Estimates for ideal, clean interfaces

Crystal, Method, Remark, Result
hexagonal Hf5Al3N(10-10) on cubic Ag2O(110), estimated r2SCAN+rVV10, this method failed a lab check: work of separation, work of separation (WoS) 4.92 J/m²
trigonal SrMg2As2(0001) on orthorhombic AgCuS(001), estimated r2SCAN+rVV10, -, work of separation (WoS) 1.15 J/m²
tetragonal BaO2(110) on cubic InP(110), estimated r2SCAN+rVV10, -, work of separation (WoS) 0.54 J/m²
CoAl(110) on top of InTaO4(−111) (wolframite type), estimated r2SCAN+rVV10, this method failed a lab check: a work of adhesion's change between two substrates, interfacial cleavage energy 1.46 J/m²
P-6m2 ZrTe(10-11) on Pm-3m Cu3Au(110), estimated r2SCAN+rVV10, -, work of separation (WoS) 2.72 J/m²
trigonal SnS2(0001) on monoclinic BiVO4(110), estimated r2SCAN+rVV10, -, work of separation (WoS) 0.25 J/m²
C15 NdPt2(110) on hexagonal AlN(11-20), estimated r2SCAN+rVV10, this method failed a lab check: work of separation, work of separation (WoS) 2.09 J/m²
α-Pa(110) on hexagonal YGa2(11-20), estimated r2SCAN+rVV10, -, work of separation (WoS) 2.8 J/m²
tetragonal Fe2B(101) on cubic Si(100), estimated r2SCAN+rVV10, this method failed a lab check: work of separation, work of separation (WoS) 3.41 J/m²
I4/mmm HfH2(112) on I4/mmm TiGa3(001), estimated r2SCAN+rVV10, -, work of separation (WoS) 2.33 J/m²
Pm-3m Cu3Au(100) on Fm-3m ScSb(100), estimated r2SCAN+rVV10, -, work of separation (WoS) 2.04 J/m²
orthorhombic Ca2SnO4(101) on orthorhombic Ca3AsN(100), estimated r2SCAN+rVV10, -, work of separation (WoS) 1.47 J/m²